ZnWSiN4 (R3m, No. 160), (11-20) facet by ML-r²SCAN => ionization potential (IP) 5.32 eV
LaN (Fm-3m, No. 225), neutral vacancy on the lanthanum sublattice (V_La), La-rich regime by ML-r²SCAN+rVV10 => defect formation energy 7.06 eV
NiRu3Al4 (P4/mmm, No. 123) by ML-r²SCAN => rigidity modulus 117 GPa
a-SiO2-Al2O3-Sc2O3 (molar ratio 73.4:19.6:7) by ML-r²SCAN (remark: a learned potential made the glass) => estimated bandgap energy with band tails included 4.35 eV
Fr2KRbSn2O6 (P21, No. 4) by ML-r²SCAN => high-frequency dielectric constant 3.05
Ca2ZnGeSe5 (Cmc21, No. 36) by ML-r²SCAN+rVV10 => effective hole mass 0.99 m0
crystalline V3HfC4 on amorphous HfSiO4 by ML-r²SCAN (remark: a learned potential made the glass) => unrelaxed W_sep 1.01 J/m^2
PbSm2Se4 (Pmma) by ML-HSE06 => high-frequency dielectric constant 8.4
O in the Al matrix (T = 450 K) by ML-r²SCAN => free energy change per solute atom on segregation from the bulk to grain boundaries -0.35 eV
Ba3ZnO4 (Cmc21, No. 36) by ML-r²SCAN => effective hole mass 2.69 m0
Y7Sc4In6Cu5 (P1, No. 1) by ML-r²SCAN => Drude plasma energy ħΩ_p 1.75 eV
CrBeMoO6 (P42nm, No. 102) by ML-r²SCAN+U (remark: without LO-TO splitting) => maximum zone-center phonon frequency (no LO-TO splitting) 861 cm-1
Ba3Mn2ZrO9 (P-3m1, No. 164) by ML-r²SCAN+U => bulk modulus 167 GPa
Sb(01-12)–MoSSe monolayer (S side down) interface by ML-r²SCAN+rVV10 => unrelaxed work of adhesion 0.37 J/m^2
ScAs in contact with AlGaN2(000-1) by ML-r²SCAN with HSE06 band edges (remark: this method failed a lab check) => electron injection barrier 1.80 eV
C8H4MgN2O4 (Pnma, No. 62) by ML-r²SCAN+rVV10 => formation energy -0.59 eV/atom
Co4Ni2Cu11 (R-3m, No. 166), (0001) facet by ML-r²SCAN => specific surface energy 1.58 J/m^2
MnFe2SiS4 (P-1, No. 2) by ML-r²SCAN => high-frequency dielectric constant 9.3
NbP(001) [I41md] with a PtCoO2(01-12) [R-3m] overlayer by ML-r²SCAN+rVV10 (remark: this method failed a lab check) => work of separation 3.90 J/m^2
amorphous Zr0.9Ti0.1O2 on 4H-SiC by ML-r²SCAN with hybrid band edges (remark: a learned potential made the glass; this method failed a lab check) => ΔEc (barrier for electrons) 0.15 eV
Na3In2RhSe6 (C2/m, No. 12) by ML-HSE06 => estimated VBM–CBM gap 1.82 eV
monolayer α-In2Se3 (octahedral In down) on ZrSiS by ML-r²SCAN+rVV10 with HSE06 band edges (remark: this method failed a lab check) => electron injection barrier -0.18 eV
In25CoO13 (C2/m, No. 12) by ML-HSE06 => estimated VBM–CBM gap 0.00 eV
SrMoO4(112) covered by Hf(0001) by ML-r²SCAN+rVV10 with HSE06 band edges => electron injection barrier 0.68 eV
MgCo2Ge2 (I4/mmm, No. 139), neutral vacancy on the magnesium sublattice (V_Mg), Mg-rich regime by ML-r²SCAN => defect formation energy 1.62 eV
AgHfTe2 (P21/m) by ML-HSE06 => estimated VBM–CBM gap 0.00 eV
In2RhGe4 (C2/m, No. 12) by ML-r²SCAN => Drude plasma energy ħΩ_p 4.33 eV
LiSn4Te5 (I-4m2, No. 119) by ML-r²SCAN+rVV10 => bulk modulus 41.5 GPa
BaPd2Ga (Pmmn, No. 59), (102) facet by ML-r²SCAN+rVV10 => WF 3.16 eV
amorphous Ag9Sb75Se16 by ML-r²SCAN with HSE06's shift (remark: a learned potential made the glass; this method failed a lab check) => estimated optical gap E_opt from Tauc extrapolation 0.27 eV
PdCo2 (C2/m, No. 12) by ML-r²SCAN => Drude plasma energy ħΩ_p 6.20 eV
SrBi2O4 (C2/m, No. 12), fluorine on the oxygen site (F_O), at the defect's most favorable μ limit by ML-r²SCAN+rVV10 with HSE06 band edges (remark: further charges may be stable) => formation energy (EF = Eg/2) -0.08 eV